Estimated by a model fitted to DFT

Within ML-predicted r2SCAN+rVV10, Ba3MgNb2O9(11-20) [P-3m1]/K3AuO(110) [Pm-3m] is found to have a W_sep of 0.85 J m-2.
P42/n Hf3Ge(100) on Cmcm Pd3S(001) was studied in ML-predicted r2SCAN+rVV10, where its W_sep equals 4.32 J m-2.
Within ML-predicted r2SCAN+rVV10, P-6m2 ZrTe(10-10) on Immm V3B4(112) is found to have a W_sep of 1.09 J m-2.
Within ML-predicted r2SCAN+rVV10, PdSb2(110) [Pa-3]/Ni3P(100) [I-4] is found to have a W_sep of 2.34 J m-2.
Fd-3m LaRh2(110) on Fm-3m KH(100) was studied in ML-predicted r2SCAN+rVV10 (remark: this method failed a lab check: work of separation), where its W_sep equals 1.31 J m-2.
Within ML-predicted r2SCAN+rVV10, BaAgSb(10-12) [P6_3/mmc]/TlF3(010) [Pnma] is found to have a W_sep of 2.69 J m-2.
MgAs4(101) [P4_12_12]/SrTiO3(100) [Pm-3m] was studied in ML-predicted r2SCAN+rVV10, where its W_sep equals 0.88 J m-2.
Within ML-predicted r2SCAN+rVV10, TaN(10-11) [P-6m2]/Li(110) [Im-3m] is found to have a W_sep of 1.99 J m-2.
Within ML-predicted r2SCAN+rVV10, Ca3BiN(100) [Pm-3m]/BaZrO3(100) [Pm-3m] is found to have a W_sep of 1.87 J m-2.
Within ML-predicted r2SCAN+rVV10, Fd-3m Ti2C(100) on Fm-3m MgO(100) (remark: this method failed a lab check: work of separation) is found to have a W_sep of 2.38 J m-2.
Within ML-predicted r2SCAN+rVV10, Ta2GaC(0001) [P6_3/mmc]/Cu3Au(111) [Pm-3m] is found to have a W_sep of 4.23 J m-2.
Within ML-predicted r2SCAN+rVV10, TiC(100) [Fm-3m]/Na3PaF8(110) [I4/mmm] (remark: this method failed a lab check: work of separation) is found to have a W_sep of 0.46 J m-2.
Within ML-predicted r2SCAN+rVV10, Na2Se(110) [Fm-3m]/BaTiSi3O9(0001) [P-6c2] is found to have a W_sep of 0.89 J m-2.
YAg(100) [Pm-3m]/Pt(100) [Fm-3m] was studied in ML-predicted r2SCAN+rVV10, where its W_sep equals 5.38 J m-2.
TbTe(100) [Fm-3m]/ZrSi2(021) [Cmcm] was studied in ML-predicted r2SCAN+rVV10, where its W_sep equals 1.21 J m-2.
TlErS2(0001) [R-3m]/HfO2(010) [Pbca] was studied in ML-predicted r2SCAN+rVV10, where its W_sep equals 0.28 J m-2.
Within ML-predicted r2SCAN+rVV10, the LaInO3(010)–In(101) interface (remark: this method failed a lab check: a work of adhesion's change between two substrates) is found to have a W_sep of 1.96 J m-2.
Within ML-predicted r2SCAN+rVV10, the MgB2(10−11)–Mo(110) interface (remark: this method has passed no lab check, and failed one on pairs that react) is found to have a W_sep of 4.01 J m-2.
F-43m GaN(110) on Fm-3m KCl(100) was studied in ML-predicted r2SCAN+rVV10, where its W_sep equals 0.38 J m-2.
Within ML-predicted r2SCAN+rVV10, Zr3AlN(021) [Cmcm]/Zn(0001) [P6_3/mmc] is found to have a W_sep of 2.72 J m-2.
Within ML-predicted r2SCAN+rVV10, the LiGaO2(010)–Pd(001) interface (remark: this method failed a lab check: a work of adhesion's change between two substrates) is found to have a W_sep of 1.49 J m-2.
Pm-3m TmTl(110) on C2/c ZnSiO3(100) was studied in ML-predicted r2SCAN+rVV10 (remark: this method failed a lab check: work of separation), where its W_sep equals 2.4 J m-2.
CsHgF3(100) [Pm-3m]/Ca4Sb2O(001) [I4/mmm] was studied in ML-predicted r2SCAN+rVV10, where its W_sep equals 2.39 J m-2.
Within ML-predicted r2SCAN+rVV10, Fm-3m Rh2P(110) on Pnma YScO3(100) (remark: this method failed a lab check: work of separation) is found to have a W_sep of 1.37 J m-2.
PtSi(100) [Pnma]/Li2CN2(101) [I4/mmm] was studied in ML-predicted r2SCAN+rVV10 (remark: this method failed a lab check: work of separation), where its W_sep equals 0.83 J m-2.
I4/mcm CuAl2(101) on Pm-3m VIr3(100) was studied in ML-predicted r2SCAN+rVV10, where its W_sep equals 4.78 J m-2.
Within ML-predicted r2SCAN+rVV10, Pm-3m NbRh3(100) on Fm-3m Co2MnGa(100) is found to have a W_sep of 5.88 J m-2.
Within ML-predicted r2SCAN+rVV10, Lu(0001) [P6_3/mmc]/LaZn(110) [Pm-3m] is found to have a W_sep of 2.25 J m-2.
Within ML-predicted r2SCAN+rVV10, P6/mmm TaB2(10-12) on Fm-3m RbF(100) (remark: this method failed a lab check: work of separation) is found to have a W_sep of 0.91 J m-2.
the Mo-terminated MoB2(0001)–Pb(111) interface was studied in ML-predicted r2SCAN+rVV10 (remark: this method has passed no lab check, and failed one on pairs that react), where its W_sep equals 2.52 J m-2.
V3Sb(111) [Pm-3n]/Ru(0001) [P6_3/mmc] was studied in ML-predicted r2SCAN+rVV10, where its W_sep equals 5.17 J m-2.
Within ML-predicted r2SCAN+rVV10, I4/mmm SrGa4(112) on Pm-3m YMg(100) is found to have a W_sep of 2.13 J m-2.